It is well established that the ML-estimated elastic constant C13 of EuAg3 is 62 gigapascals.